Learned estimates of DFT results for known or invented materials.

Calculations on amorphous Nb0.56Al0.27Ti0.17O2.15 with ML-r²SCAN (remark: a learned potential made the glass) yield a static dielectric constant of 19. With ML-r²SCAN, we obtain for amorphous Al0.53Si0.36Zn0.11O1.62 (remark: a learned potential made the glass) a static dielectric constant of 6.9. Calculations on amorphous strontium aluminum oxynitride (Sr0.63Al0.37O0.776N0.273) with ML-r²SCAN (remark: a learned potential made the glass) yield a static dielectric constant of 13. With ML-r²SCAN, we obtain for amorphous Si73B14P13 oxide (remark: a learned potential made the glass) a static dielectric constant of 3.9. Calculations on amorphous Ti37Se63 with ML-r²SCAN (remark: a learned potential made the glass) yield a static dielectric constant of 24. Calculations on amorphous Hf0.83Si0.1Zr0.07Ox with ML-r²SCAN (remark: a learned potential made the glass) yield a static dielectric constant of 18. Calculations on amorphous Al0.53La0.35Ta0.12O1.62 with ML-r²SCAN (remark: a learned potential made the glass) yield a static dielectric constant of 16. With ML-r²SCAN, we obtain for amorphous La0.41Mg0.33Ti0.26O1.47 (remark: a learned potential made the glass) a static dielectric constant of 21.